Compound, Symmetry, Theory, Threshold energy for direct absorption of 10 per micrometer [eV]
triclinic C14 Cl10 N2 O4 Pt1 S4, P-1, ML-r2SCAN+rVV10 shifted to the HSE06 gap, 2.01
tetragonal H1 La1 O5 Rb1 Ta1, P4/nmm, ML-r2SCAN shifted to the HSE06 gap, 6.11